# Machine-learning estimates for known or invented materials (not calculations)

ML-r²SCAN gives the (1 1 0) surface plane of Ti2FePdC (No. 123) a work function Φ of 3.67 eV.
ML-r2SCAN+rVV10 with HSE06 band edges gives single-layer BiOCl/Mo(111) (remark: this method failed a lab check) an electron barrier height of -0.55 eV.
ML-HSE predicts that amorphous Si73Y27 oxynitride with 7% N (remark: a learned potential made the glass) has an estimated bandgap energy with band tails included of 5.16 eV.
ML-r2SCAN+rVV10 predicts that a BiO2(111)/CeO2(111) stack (remark: this method failed a lab check) has a work of separation W_sep of 1.28 J/m2.
ML-r²SCAN gives La3AmO7 (P3) an estimated band gap of 0.89 eV.
ML-r²SCAN gives Mo3Re on amorphous ZrO2 (remark: a learned potential made the glass) an unrelaxed work of separation of 2.99 J/m2.
ML-RPBE gives the (0 0 1) surface plane of Ba4SrAs4 (No. 64) an E_ads(N) from RPBE of 0.96 eV.
ML-r²SCAN gives Rh solute in Cu at 900 K a free energy change per solute atom on segregation from the bulk to grain boundaries of -0.13 eV.
ML-r2SCAN+rVV10 predicts that monolayer SnS on NiTe2 has an unrelaxed work of separation W_sep of 0.40 J/m2.
ML-r2SCAN+rVV10 predicts that amorphous Y66Ta34 oxide (remark: a learned potential made the glass) has an elastic modulus of 111 GPa.
ML-r2SCAN+rVV10 with HSE06 band edges gives rock salt-type KCl(110) with an Ir(001) overlayer an electron barrier height of 2.92 eV.
ML-HSE predicts that the (1 0 0) surface plane of AuP10 (No. 2) (from the bulk band edges) has a valence band maximum below the vacuum level of 5.39 eV.
ML-r2SCAN+rVV10 gives an ErAuSn(100)/AgCuS(010) stack (remark: this method failed a lab check) a work of separation W_sep of 1.52 J/m2.
ML-r2SCAN+rVV10 with HSE06 band edges predicts that a FePt(001) contact on tetragonal ZrO2(001), coincidence cell 2 (remark: this method failed a lab check) has an electron barrier height of 1.06 eV.
ML-r2SCAN+rVV10 gives ZnCl2 (P1) a compression modulus of 15.0 GPa.
ML-r2SCAN+rVV10 gives Rb2SrCeS4 (No. 74) a conduction-band effective mass of 30 m0.
ML-r²SCAN predicts that non-crystalline CoMoBP (atomic ratio Co:Mo:B:P = 50:9:8:33) (remark: a learned potential made the glass) has a formation energy E_f of -0.25 eV atom⁻¹.
ML-r²SCAN predicts that a neutral vacancy on the O sublattice (V_O) in grossular (Ca3Al2Si3O12) (O-rich) has a formation energy E_f of 6.55 eV.
ML-r²SCAN predicts that a-SiO2/(Ba,Te)O_x/a-HfO2 (Ba:Te = 75:25 in the interlayer) (remark: a learned potential made the glass; this method failed a lab check; the HfO2 is largely crystalline) has a ΔV_T of -1.191 V.
ML-r²SCAN gives the (1 1 0) surface plane of AgMgVO4 (No. 82) (from the bulk band edges) a valence band maximum below the vacuum level of 7.14 eV.
ML-r2SCAN+rVV10 gives a Pd(100)/LaOS(110) stack (remark: this method failed a lab check) a work of separation W_sep of 1.51 J/m2.
ML-r2SCAN+rVV10 gives KNb3Te3S4 (No. 12) a compression modulus of 29.8 GPa.
ML-r²SCAN predicts that Cu2Hf2O5 (No. 15) has a compression modulus of 124 GPa.
ML-HSE gives amorphous Si69Sr31 oxide (remark: a learned potential made the glass) an estimated bandgap energy with band tails included of 5.39 eV.